Estimated by a model fitted to DFT

Mo3Ge (100)/PrH2 (111) interface
functional: estimated r2SCAN+rVV10
interface separation energy: 2.48 J m-2

P4/mmm Sr2Nb5O9(001) on Fm-3m Au(110)
functional: estimated r2SCAN+rVV10
interface separation energy: 1.8 J m-2

La(111) on Ti-ended Ti2SC(0001) (211 MAX structure)
functional: estimated r2SCAN+rVV10
remark: this method has passed no lab check, and failed one on pairs that react
work of interfacial separation per unit area: 2.63 J m-2

PrMg (111)/CoSi2 (110) interface
functional: estimated r2SCAN+rVV10
interface separation energy: 3.14 J m-2

LaS (100)/BeTe (100) interface
functional: estimated r2SCAN+rVV10
remark: this method failed a lab check: work of separation
interface separation energy: 1.27 J m-2

F-43m GaN(110) on Imm2 SrSi6N8(100)
functional: estimated r2SCAN+rVV10
interface separation energy: 1.66 J m-2

Cmcm TaB(010) on Fm-3m YH2(111)
functional: estimated r2SCAN+rVV10
interface separation energy: 3.2 J m-2

Pm-3m KMgH3(100) on I4/mmm BaO2(001)
functional: estimated r2SCAN+rVV10
interface separation energy: 0.35 J m-2

cubic TaN (100)/AlInAs2 (100) [zincblende (110)] interface
functional: estimated r2SCAN+rVV10
remark: this method failed a lab check: work of separation
interface separation energy: 1.22 J m-2

ZrRu (110)/ZnO (11-20) interface
functional: estimated r2SCAN+rVV10
remark: this method failed a lab check: work of separation
interface separation energy: 2.83 J m-2

Zr2Ni (211)/IrSb3 (110) interface
functional: estimated r2SCAN+rVV10
remark: this method failed a lab check: work of separation
interface separation energy: 3.15 J m-2

Pm-3m NbIr3(100) on I41/a CaZnF4(001)
functional: estimated r2SCAN+rVV10
remark: this method failed a lab check: work of separation
interface separation energy: 2.02 J m-2

Ta4AlC3 (0001)/ZrB2 (10-11) interface
functional: estimated r2SCAN+rVV10
interface separation energy: 4.31 J m-2

HfTe3 (001)/KSmS2 (10-14) interface
functional: estimated r2SCAN+rVV10
remark: this method failed a lab check: work of separation
interface separation energy: 0.37 J m-2

MgCu2 (110)/NiSi (001) interface
functional: estimated r2SCAN+rVV10
interface separation energy: 3.25 J m-2

Fe (110)/CdTe (110) interface
functional: estimated r2SCAN+rVV10
remark: this method failed a lab check: work of separation
interface separation energy: 1.46 J m-2

Pm-3m YbHg(110) on Fd-3m LaNi2(111)
functional: estimated r2SCAN+rVV10
interface separation energy: 1.91 J m-2

LaSn3 (111)/CeO2 (111) interface
functional: estimated r2SCAN+rVV10
remark: this method failed a lab check: work of separation
interface separation energy: 1.17 J m-2

VRh3 (110)/BaMoO4 (001) interface
functional: estimated r2SCAN+rVV10
remark: this method failed a lab check: work of separation
interface separation energy: 1.27 J m-2

I4/mmm Y2BiO2(103) on P63/mmc AuSn(10-10)
functional: estimated r2SCAN+rVV10
interface separation energy: 0.88 J m-2

RbDyS2 (10-11)/Th2N2Te (102) interface
functional: estimated r2SCAN+rVV10
interface separation energy: 0.75 J m-2

Cu2GeTe3 (010)/Bi2Se3 (0001) interface
functional: estimated r2SCAN+rVV10
remark: this method failed a lab check: work of separation
interface separation energy: 0.24 J m-2

Pnma PdSi(101) on Pm-3m ZrIr3(100)
functional: estimated r2SCAN+rVV10
interface separation energy: 4.4 J m-2

CoAl(110) on MgWO4(010) (wolframite structure)
functional: estimated r2SCAN+rVV10
remark: this method failed a lab check: a work of adhesion's change between two substrates
work of interfacial separation per unit area: 0.83 J m-2